Output of a DFT surrogate for real and hypothetical materials (not first-principles results):

CaVPO6 [Pbcn, No. 60]; ML-HSE06, on the structure from r²SCAN; high-frequency dielectric constant (HSE06): 3.49
LiInSi2Se6 [Cc, No. 9]; ML-HSEsol; ion-clamped dielectric constant: 5.38